# A fitted model's guesses

| Compound | Space group | Case | Theory | Remark | Result |
|---|---|---|---|---|---|
| Ca3Ga2P4 | C2/c, #15 | point defect Si_Ga | ML-r2SCAN with HSE06 band edges | further charges may be stable | (+1/0) donor level above the valence band 1.56 eV |
| Y in Cu at 850 K | - | - | ML-r2SCAN | - | Gibbs energy of GB segregation -1.40 eV |
| SrSnO3/SrSn0.75Ti0.25O3, pseudomorphic on SrTiO3(001) | - | - | an ML model of a dielectric-dependent hybrid with spin–orbit coupling | this method failed a lab check | VBO (SrSnO3 relative to SrSn0.75Ti0.25O3) -0.23 eV |
| CaAl2/ZnO(0001) contact | - | - | ML-r2SCAN with HSE06 band edges | this method failed a lab check | Schottky barrier Φn -0.50 eV |
| CuF6Tc | R-3, #148 | - | ML-r2SCAN+rVV10 | - | shear modulus μ 27.2 GPa |
| C | P63/mmc | dilute V solute | ML-r2SCAN+rVV10 | - | ΔH_sol (elemental solute reference) 4.45 eV |
| CaLaO5V | C2/c, #15 | - | ML-r2SCAN+U | - | hole mass 2.58 m_e |
| amorphous Zn63Sb37 oxide | - | - | ML-r2SCAN+rVV10 | a learned potential made the glass | Young's modulus E 93 GPa |
| Ba3F2Fe2O5 | I4/mmm, #139 | - | ML-HSE06 | - | ε∞ 3.99 |
| CdTa on amorphous ZrO2 | - | - | ML-r2SCAN | a learned potential made the glass | work per unit area to separate the interface without relaxation 0.97 J m-2 |
| amorphous Si-C-H-N (30 at.% C, 8 at.% H and 8 at.% N, balance Si, ρ = 2.488 g/cm³) | - | - | ML-r2SCAN+rVV10 | a learned potential made the glass | Young's modulus E 179 GPa |
| amorphous silicon strontium tantalum oxynitride (Sr/(Si+Sr+Ta) = 0.39, Ta/(Si+Sr+Ta) = 0.05, N/(N+O) = 0.17) | - | - | ML-r2SCAN | a learned potential made the glass | energy of formation (E_form) -2.77 eV per atom |
| Zr18Ti12Sn6W4O5 | I-42d | - | ML-HSE06 | - | estimated bandgap energy 0.00 eV |
| HfGe2 on SiGe(110) | - | - | ML-r2SCAN with HSE06 band edges | this method failed a lab check | Schottky barrier Φn 0.68 eV |
| ordered Zr0.5Ti0.5Ni3 | P6_3/mmc, #194 | - | ML-r2SCAN | - | plasma frequency ωp 2.27 eV |
| amorphous boron aluminum oxynitride (Al/(B+Al) = 0.28, N/(N+O) = 0.37) | - | - | ML-r2SCAN with HSE06's shift | a learned potential made the glass; this method failed a lab check | estimated optical band gap (Tauc) 5.22 eV |
| calcium tetraborate (CaB4O7) | Pmn2_1, #31 | point defect Sn_B, growth conditions giving the lowest defect formation energy | ML-r2SCAN with HSE06 band edges | further charges may be stable | formation energy (EF = Eg/2) 4.30 eV |
| B12H12N2NiO8 | P-1, #2 | - | ML-HSE06 | - | estimated bandgap energy 4.29 eV |
| Ag3Sn/InAlAs2(001) contact | - | - | ML-r2SCAN | - | interfacial energy 0.63 J m-2 |
| amorphous aluminum silicon oxynitride (Si/(Al+Si) = 0.27, N/(N+O) = 0.32) | - | - | ML-r2SCAN | a learned potential made the glass | estimated electronic gap counting tail states 3.28 eV |
| AsO8P2Sc | C2/m, #12 | - | ML-r2SCAN+U | without LO-TO splitting | highest optical phonon frequency at Γ 1190 cm⁻¹ |
| In in hcp Co at 600 K | - | - | ML-r2SCAN | - | Gibbs energy of GB segregation -0.59 eV |
| Mo2NRu2 | P4/nmm, #129 | (001) facet | ML-r2SCAN | - | surface energy γ 1.69 J m-2 |
| VGe2 on BeTe(001) | - | - | ML-r2SCAN | - | interfacial energy 1.16 J m-2 |